compound	theory	density [g/cm³]
amorphous Ge32As12Se56	an ML model of a learned potential	4.31